Machine-learned estimates follow: all values approximate what the named method would give, and none is a calculation or measurement. Some random noise has been added.

For the relaxed film-substrate work of separation of the Mo (110)-on-Co-terminated CoSi (111) interface carrying an amount of nitrogen equivalent to 0.14 ML (remark: this method has passed no lab check, and failed one on pairs that react), ML-predicted r2SCAN+rVV10 yields about 3.78 J/m^2.
The entry for Ni (111) on SrMoO4 (001) with a sheet density of 1.0e15 fluorine atoms per cm² where the two meet (remark: not checked against measurements) records the ML-predicted r2SCAN work of separation (relaxed, with the impurity staying on whichever surface gives the lower energy) as 0.3 J/m^2.
For a single zirconium interstitial at the ErSi/Si (110) interface (remark: an idealized interface), we find the ML-predicted r2SCAN segregation energy (final minus initial energy as the dopant leaves the semiconductor interior for the best interface site) to be about -1.3 eV.
With the ML-predicted HSE06 functional, the binding energy Eb (neutral defects, isolated defects minus complex) for Ag_Cu-Ba_Cu in cuprite red copper oxide works out to 0.4 eV.
What does ML-predicted HSE06 give for the Eb (positive if bound) for neutral defects of the arsenic-strontium pair (AsSi–SrSi) in Si-I? 2.2 eV.
